Task: estimate the ML-r2SCAN result for Na2NiSe2 (Cmc2_1, No. 36) (temperature: 300 K).
Answer: lattice thermal diffusivity 1.10 mm²/s

Task: estimate the ML-r2SCAN result for Ca2ScCo2Cu4Ni9 (Cm, No. 8).
Answer: width of hyperbolic range 0.000 eV

Q: What does ML-r²SCAN + SOC give for Fr2PdClF3 (R-3m, No. 166)?
A: The valence spin splitting coefficient α is 0.0000 eV Å.

Task: estimate the ML-r2SCAN result for ZrPdAuAl (P63mc).
Answer: cohesive energy with spin-orbit coupling 5.00 eV/atom

Q: What does ML-r2SCAN give for NdCuFe (R3, No. 146) (remark: 4f moments left out)?
A: The magnetisation is 0.086 T.

Q: What does ML-r²SCAN + SOC give for Zr6PCl15 (Im-3m, No. 229)?
A: The valence spin splitting is 0.00 meV.

Q: What does ML-HSE06 give for NiAu2F8 (C2, No. 5)?
A: The refractive index is 1.662.

Task: estimate the ML-r2SCAN result for the neutral O vacancy in Sc2O3 (C2/m, No. 12) (O-rich regime).
Answer: unrelaxed formation energy 6.8 eV

Task: estimate the ML-r2SCAN result for BaCaNi2Ge2Pt (Pmma, No. 51).
Answer: unscreened plasma energy of free electrons 3.36 eV

Task: estimate the ML-r²SCAN+rVV10 result for LaCr8Te4 (I4/m, No. 87).
Answer: magnetic moment 0.001 μB per atom

Q: What does ML-r²SCAN+U shifted to the HSE06 gap give for Ti3Mn5O16 (Cm)?
A: The onset of direct absorption at 10 per μm is 3.68 eV.

Q: What does ML-r²SCAN+rVV10 give for SrCa2SbN (P2_1, No. 4)?
A: The elastic constant (C33) is 95 GPa.

Task: estimate the ML-r²SCAN+rVV10 shifted to the HSE06 gap result for BaBe2Bi2 (P-3m1, No. 164).
Answer: direct absorption at 589 nm 24.3 per μm

Q: What does ML-r2SCAN give for La3Mg9Co4Sn12Pd8 (P-62m, No. 189)?
A: The absorption of a small sphere in water (400 to 700 nm) is 14.6 μm²/μm³.

Q: What does ML-r²SCAN+rVV10 shifted to the HSE06 gap give for Cs4SrH6 (R-3c, No. 167)?
A: The refractive index at 589 nm (across c) is 1.77.

Q: What does ML-r²SCAN+rVV10 give for Mn6Nb8InSb4 (P-62m)?
A: The lead of parallel spins over the best other order is -20 meV per magnetic atom.